Estimates, from a fitted model

For each compound: ML-estimated polycrystalline Young's modulus [GPa]; ML-estimated shear modulus μ [gigapascals]; ML-estimated melting point [kelvins]
CaB: 78 33.0 1742
Ta4NiGe5: 229 87 1714
Yb0.9Tm0.1B6: 187 76 2484
Ba126Te13: 13.6 5.6 1007
MoTe0.12Se1.88 (P63/mmc, #194): 83 34.2 1504
O2Sn3: 51 20.5 942
Ru2Y3: 76 27.6 1430
Cs2ZrMoCl2O12: 31.1 12.3 809
Au0.8Li0.2: 79 28.5 1192
Hf2Zr: 123 46.9 2150
Sc4Zr6Ge2C7: 277 117 2616
BaCa4Ni2N4: 89 34.3 1460
Al3Pd2Sc: 174 66 1739
Nb0.5V0.5C: 483 209 3180
Nb0.65Ni0.35: 203 71 1766
Hf0.16Ta0.84: 167 63 2805
Zr5Al2.07Si0.93: 172 68 2026
LaGe3Pd: 110 40.9 1374
Ti6Si2Sn3C5: 233 95 1889
Ge0.92Si0.08O2: 92 37.1 1333
LaFe: 48.2 18.0 1125
PdMn2: 148 57 1561
Mo5SiS2: 226 84 1975
W3B2 (P4/mbm, #127): 481 194 2892